Every entry in this file is a machine-learned estimate of what the listed functional would return, not a calculated or measured result. Some random noise has been added.

Method: ML-DFT-r2SCAN; property: interfacial work of separation; structure: a layer of Ag (111) on a substrate of RuO₂ (110) with O at a coverage of 0.67 ML sandwiched between them (remark: not checked against measurements); value: 1.1 J/m^2.
This section concerns the W (110)-on-WO₂ (111) interface carrying P at a dose of 1.3e15 cm^-2 (remark: this method has passed no lab check, and failed one on pairs that react), whose work of separation after relaxation in ML-r2SCAN+rVV10 is about 0.88 J/m^2.
The entry for a film of Pt (001) on IrO₂ (110) with 10.0 atoms/nm² of Cr at the interface (remark: this method has passed no lab check, and failed one on pairs that react) records the ML-r2SCAN+rVV10 relaxed work of separation as about 4.5 J/m^2.
Here the work of separation (relaxed separated slabs minus the joined interface, per unit area, with the impurity on its preferred side) for Co (0001) in contact with tetragonal zirconia-type ZrO₂ (001) across an interface containing 11.6 C atoms per square nanometre (remark: not checked against measurements) is given by ML-DFT-r2SCAN as about 0.3 J/m^2.
Within the ML-DFT-r2SCAN approximation, the impurity-modified work of separation for NiAl (110)/B-terminated ZrB₂ (0001) with 1.2e15 O atoms per square centimetre between film and substrate (remark: not checked against measurements) takes the value 0.75 J/m^2.
Checked the ML-r2SCAN+rVV10 relaxed work of adhesion for the Nb (110)/B-terminated Ta₂B (001) boundary decorated with F at a coverage of 0.56 ML (remark: this method has passed no lab check, and failed one on pairs that react) and got about 1.13 J/m^2.
Turning to an interface holding B at 3/4 monolayer coverage between Nb (110) and Ta₂C (011̄1) (remark: not checked against measurements), the ML-DFT-r2SCAN relaxed adhesion energy (work per area to split the interface, minimized over which surface keeps the impurity) amounts to 4.8 J/m^2.
With ML-r2SCAN+rVV10, the work of separation after relaxation for Cu (111) on YB₆ (111) with O at an areal density of 6.9 nm^-2 where the two meet (remark: this method has passed no lab check, and failed one on pairs that react) is 0.66 J/m^2.
What does ML-r2SCAN+rVV10 give for the impurity-modified work of separation of an overlayer of CoAl (110) on C54-type TiSi₂ (111) with 11.1 atoms of C per square nanometre at the buried interface (remark: this method has passed no lab check, and failed one on pairs that react)? 2.4 J/m^2.
Applied to the Ta (110)/C-terminated Ti₃AlC (111) stack with S at 5.0 atoms per nm² between the layers (remark: this method has passed no lab check, and failed one on pairs that react), ML-r2SCAN+rVV10 gives the work of separation (relaxed separated slabs minus the joined interface, per unit area, with the impurity on its preferred side) as about 3.1 J/m^2.
What does ML-DFT-r2SCAN give for the relaxed work of separation (cost per unit area of detaching the film, with the impurity on the more favourable face) of NiAl (110)/MgF₂ (110) with 5.1 H atoms per square nanometre between film and substrate (remark: not checked against measurements)? 0.2 J/m^2.
According to ML-DFT-r2SCAN, the work of separation (relaxed separated slabs minus the joined interface, per unit area, with the impurity on its preferred side) for Cu (001) deposited over N at a coverage of 0.55 ML on V₂O₅ (001) (remark: not checked against measurements) equals 0.1 J/m^2.
The relaxed separation work that ML-r2SCAN+rVV10 assigns to Tl (0001) bonded to V-terminated VB₂ (0001) with 4.3 atoms of B per square nanometre in between (remark: this method has passed no lab check, and failed one on pairs that react) is 2.1 J/m^2.
Going by ML-r2SCAN+rVV10, the relaxed film-substrate work of separation for Al-terminated Ti₂AlN (0001) coated with Co (0001), with O at a dose of 7.3e14 cm^-2 at the boundary (remark: this method has passed no lab check, and failed one on pairs that react) should be about 2.2 J/m^2.
System: tungsten carbide-type TaN (101̄0) covered first with Cl at a dose of 1.2e15 cm^-2 and then with TiN (001) (remark: this method has passed no lab check, and failed one on pairs that react); functional: ML-r2SCAN+rVV10; film-substrate work of separation (including relaxation, with the impurity remaining on the surface where it is more stable): 2.31 J/m^2.
Method: ML-DFT-r2SCAN; property: relaxed adhesion energy (work per area to split the interface, minimized over which surface keeps the impurity); structure: an overlayer of Au (001) on NiGe (011) with 2/3 ML of H at the buried interface (remark: not checked against measurements); value: 1.2 J/m^2.
Turning to the interface between TiN (001) and Ti-terminated Ti₂AlC (0001) containing S at an areal density of 10.3 nm^-2 (remark: not checked against measurements), the ML-DFT-r2SCAN relaxed interfacial work of separation amounts to 0.93 J/m^2.
